# Neural-network predictions for possibly hypothetical materials

6H-SiC(000-1) contacted by ZrZn; ML-r²SCAN with HSE06 band edges (remark: this method failed a lab check); Schottky barrier to the conduction band: 1.28 eV
Si(110) contacted by HfW2, with Sn segregated at the interface; ML-r²SCAN with HSE06 band edges (remark: this method failed a lab check); Schottky barrier to the conduction band: 0.35 eV
AlGaAs2(001) contacted by Ni2B; ML-r²SCAN with HSE06 band edges (remark: this method failed a lab check); Schottky barrier to the conduction band: 0.97 eV
β-Ga2O3(001) contacted by TaIr; ML-r²SCAN with HSE06 band edges (remark: this method failed a lab check); Schottky barrier to the conduction band: 0.09 eV
CrB on H-terminated diamond(111); ML-r²SCAN with HSE06 band edges (remark: this method failed a lab check); Schottky barrier to the conduction band: 4.75 eV
BeTe(110) contacted by Zr3Cu4Si2; ML-r²SCAN with HSE06 band edges (remark: this method failed a lab check); Schottky barrier to the conduction band: 1.56 eV
SiGe(110) contacted by Ti3Pd5; ML-r²SCAN with HSE06 band edges (remark: this method failed a lab check); Schottky barrier to the conduction band: 0.68 eV
GaN(0001) contacted by ErAu; ML-r²SCAN with HSE06 band edges (remark: this method failed a lab check; 4f levels left out); Schottky barrier to the conduction band: 1.08 eV
ZnO(0001) contacted by TaNi2; ML-r²SCAN with HSE06 band edges (remark: this method failed a lab check); Schottky barrier to the conduction band: -0.79 eV
diamond(100) contacted by Ti2Pd3; ML-r²SCAN with HSE06 band edges (remark: this method failed a lab check); Schottky barrier to the conduction band: 3.93 eV
Mg2La on ZnS(001); ML-r²SCAN with HSE06 band edges (remark: this method failed a lab check); Schottky barrier to the conduction band: 0.77 eV
ZnTe(001) contacted by Au5Sn; ML-r²SCAN with HSE06 band edges (remark: this method failed a lab check); Schottky barrier to the conduction band: 1.24 eV
6H-SiC(0001) contacted by TiSe; ML-r²SCAN with HSE06 band edges (remark: this method failed a lab check); Schottky barrier to the conduction band: 0.51 eV
diamond(100) contacted by TaRu; ML-r²SCAN with HSE06 band edges (remark: this method failed a lab check); Schottky barrier to the conduction band: 4.16 eV
AuIn2 on c-BN(110); ML-r²SCAN with HSE06 band edges (remark: this method failed a lab check); Schottky barrier to the conduction band: 2.01 eV
ZnO(000-1) contacted by ZrRuSi; ML-r²SCAN with HSE06 band edges (remark: this method failed a lab check); Schottky barrier to the conduction band: 0.27 eV
3C-SiC(110) contacted by NbCr2; ML-r²SCAN with HSE06 band edges (remark: this method failed a lab check); Schottky barrier to the conduction band: 0.42 eV
AuSn on α-Ga2O3(11-20); ML-r²SCAN with HSE06 band edges (remark: this method failed a lab check); Schottky barrier to the conduction band: 0.77 eV
GaP(100) contacted by YIn; ML-r²SCAN with HSE06 band edges (remark: this method failed a lab check); Schottky barrier to the conduction band: 0.83 eV
InAlAs2(001) contacted by HfAl3; ML-r²SCAN with HSE06 band edges (remark: this method failed a lab check); Schottky barrier to the conduction band: 0.40 eV
NiSb2 on α-Ga2O3(0001); ML-r²SCAN with HSE06 band edges (remark: this method failed a lab check); Schottky barrier to the conduction band: 1.79 eV
Hf2Ga on InGaAs2(110); ML-r²SCAN with HSE06 band edges (remark: this method failed a lab check); Schottky barrier to the conduction band: -0.20 eV
ZrCu5 on diamond(110); ML-r²SCAN with HSE06 band edges (remark: this method failed a lab check); Schottky barrier to the conduction band: 4.27 eV
4H-SiC(0001) contacted by VSn2; ML-r²SCAN with HSE06 band edges (remark: this method failed a lab check); Schottky barrier to the conduction band: 1.03 eV
HfIr3 on AlGaN2(000-1); ML-r²SCAN with HSE06 band edges (remark: this method failed a lab check); Schottky barrier to the conduction band: 2.23 eV
ScZn12 on AlGaSb2(001); ML-r²SCAN with HSE06 band edges (remark: this method failed a lab check); Schottky barrier to the conduction band: 0.38 eV
AlGaN2(0001) contacted by TaPd2; ML-r²SCAN with HSE06 band edges (remark: this method failed a lab check); Schottky barrier to the conduction band: 1.40 eV
Ge(111) contacted by HfSi2; ML-r²SCAN with HSE06 band edges (remark: this method failed a lab check); Schottky barrier to the conduction band: 0.52 eV
InGaP2(001) contacted by MoNi4; ML-r²SCAN with HSE06 band edges (remark: this method failed a lab check); Schottky barrier to the conduction band: 0.86 eV
La5Si3 on Ga2AsSb(110); ML-r²SCAN with HSE06 band edges (remark: this method failed a lab check); Schottky barrier to the conduction band: 0.12 eV
Ge(110) contacted by BeCu; ML-r²SCAN with HSE06 band edges (remark: this method failed a lab check); Schottky barrier to the conduction band: 0.51 eV
Rh2Ge on diamond(110); ML-r²SCAN with HSE06 band edges (remark: this method failed a lab check); Schottky barrier to the conduction band: 4.24 eV